Estimates for ideal, clean interfaces

compound  theory  remark  result
Mo$_2$C(111)–Al(001) interface  ML-r²SCAN+rVV10  this method has passed no lab check, and failed one on pairs that react  separation work 3.46 J m⁻²
orthorhombic Ni$_2$Si(001)/rhombohedral Ba$_3$W$_2$O$_9$(01$\bar{1}$2) stack  ML-r²SCAN+rVV10  this method failed a lab check: work of separation  ideal work of separation (W$_{sep}$) 0.99 J m⁻²
rhombohedral NaRhO$_2$(10$\bar{1}$4)/tetragonal NdOCl(001) stack  ML-r²SCAN+rVV10  -  ideal work of separation (W$_{sep}$) 0.56 J m⁻²
CoSi$_2$(110)–Pt$_3$Sn(111) interface  ML-r²SCAN+rVV10  this method has passed no lab check, and failed one on pairs that react  separation work 3.17 J m⁻²
tetragonal HfSiO$_4$(110)/monoclinic LaNbO$_4$(010) stack  ML-r²SCAN+rVV10  -  ideal work of separation (W$_{sep}$) 1.15 J m⁻²
P63/mmc Cr2AlC(0001) on P63/mmc BaAgSb(10-10)  ML-r²SCAN+rVV10  this method failed a lab check: work of separation  ideal work of separation (W$_{sep}$) 1.61 J m⁻²
trigonal MgBr$_2$(0001)/tetragonal Bi$_2$O$_2$Se(101) stack  ML-r²SCAN+rVV10  -  ideal work of separation (W$_{sep}$) 0.25 J m⁻²
rhombohedral Ni$_3$Se$_2$(10$\bar{1}$1)/rhombohedral CuGaO$_2$(01$\bar{1}$2) stack  ML-r²SCAN+rVV10  this method failed a lab check: work of separation  ideal work of separation (W$_{sep}$) 0.78 J m⁻²
cubic TiN(100)/cubic SrMg(111) stack  ML-r²SCAN+rVV10  -  ideal work of separation (W$_{sep}$) 1.27 J m⁻²
tetragonal Mo$_2$N(001)/monoclinic BiSe$_2$(100) stack  ML-r²SCAN+rVV10  this method failed a lab check: work of separation  ideal work of separation (W$_{sep}$) 2.57 J m⁻²
P63/mmc Ti3SiC2(0001) on Pna21 ZnSiN2(010)  ML-r²SCAN+rVV10  this method failed a lab check: work of separation  ideal work of separation (W$_{sep}$) 3.81 J m⁻²
Fm-3m ZrC(100) on Cccm SrGa2Te4(110)  ML-r²SCAN+rVV10  this method failed a lab check: work of separation  ideal work of separation (W$_{sep}$) 0.68 J m⁻²
hexagonal Mg(0001)/cubic Mg$_2$Sn(110) stack  ML-r²SCAN+rVV10  this method failed a lab check: work of separation  ideal work of separation (W$_{sep}$) 1.02 J m⁻²
monoclinic MoO$_2$(010)/tetragonal Sn(100) stack  ML-r²SCAN+rVV10  -  ideal work of separation (W$_{sep}$) 0.65 J m⁻²
orthorhombic SrCaGe(001)/rhombohedral TeO$_3$(01$\bar{1}$2) stack  ML-r²SCAN+rVV10  -  ideal work of separation (W$_{sep}$) 4.86 J m⁻²
P63/mmc MoS2(0001) on R-3m CuGaO2(01-12)  ML-r²SCAN+rVV10  -  ideal work of separation (W$_{sep}$) 0.43 J m⁻²